Formula	Functional	Remark	Estimated Tauc bandgap E_g [eV]
Zn36.5Sr13.5O50 glass	ML-r2SCAN with HSE06's shift	a learned potential made the glass; this method failed a lab check	2.6
Sn14.8In10.9Ge9.5O64.9 glass	ML-r2SCAN with HSE06's shift	a learned potential made the glass; this method failed a lab check	2.5
Zn19.8Al18.9Ga5.3O56 glass	ML-r2SCAN with HSE06's shift	a learned potential made the glass; this method failed a lab check	3.5
amorphous Ta58Lu42 oxide	ML-r2SCAN with HSE06's shift	a learned potential made the glass; this method failed a lab check	4.9
amorphous Zr57Sr43 oxide	ML-r2SCAN with HSE06's shift	a learned potential made the glass; this method failed a lab check	5.2
Al39.2Y0.8O60 glass	ML-r2SCAN with HSE06's shift	a learned potential made the glass; this method failed a lab check	5.6
AsTeSe glass (atomic ratio As:Te:Se = 9:30:61)	ML-r2SCAN with HSE06's shift	a learned potential made the glass; this method failed a lab check	0.9
Ti12.8Zr9.3Si6.8Ba6.8O64.4 glass	ML-r2SCAN with HSE06's shift	a learned potential made the glass; this method failed a lab check	4.5
amorphous Hf57La30Sr13 oxide	ML-r2SCAN with HSE06's shift	a learned potential made the glass; this method failed a lab check	5.5
InSbTeSe glass (atomic ratio In:Sb:Te:Se = 14:19:55:12)	ML-r2SCAN with HSE06's shift	a learned potential made the glass; this method failed a lab check	0.8
La23.6Sc16.4O60 glass	ML-r2SCAN with HSE06's shift	a learned potential made the glass; this method failed a lab check	5.1
amorphous W71Fe23Si6 oxide	ML-r2SCAN with HSE06's shift	a learned potential made the glass; this method failed a lab check	4.0
amorphous In38Ge11Se44Te7	ML-r2SCAN with HSE06's shift	a learned potential made the glass; this method failed a lab check	0.8
amorphous Ge53Te16Se31	ML-r2SCAN with HSE06's shift	a learned potential made the glass; this method failed a lab check	0.5
amorphous Si59Mg37Ca4 oxide	ML-r2SCAN with HSE06's shift	a learned potential made the glass; this method failed a lab check	6.1
La23.2P12O64.8 glass	ML-r2SCAN with HSE06's shift	a learned potential made the glass; this method failed a lab check	5.9
Ta16.2Hf14.4O69.4 glass	ML-r2SCAN with HSE06's shift	a learned potential made the glass; this method failed a lab check	4.8
Hf32.2La1.3O66.4 glass	ML-r2SCAN with HSE06's shift	a learned potential made the glass; this method failed a lab check	5.5
Mg22.2Y16.8Al10.4O26.4N24.3 glass	ML-r2SCAN with HSE06's shift	a learned potential made the glass; this method failed a lab check	3.3
Al26.2Mg7.8Ca5.7Si3.9O47.9N8.5 glass	ML-r2SCAN with HSE06's shift	a learned potential made the glass; this method failed a lab check	4.8
amorphous Ge10S74As16	ML-r2SCAN with HSE06's shift	a learned potential made the glass; this method failed a lab check	2.3
Zr18.4Bi11.9W3.7O65.9 glass	ML-r2SCAN with HSE06's shift	a learned potential made the glass; this method failed a lab check	3.7
amorphous Si74Zr26 oxynitride with 48% N	ML-r2SCAN with HSE06's shift	a learned potential made the glass; this method failed a lab check	3.8
Si25Y7.5Ca3.2O64.3 glass	ML-r2SCAN with HSE06's shift	a learned potential made the glass; this method failed a lab check	6.6